Machine-learning estimates, not calculations

{"compound": "polar orthorhombic HfO2", "system": "one Hf atom in an interstitial position and H at an interstitial site side by side", "method": "ML-estimated HSE06", "remark": "shallow levels aren't counted", "transition level above valence band (+3/+2) [eV]": 3.75}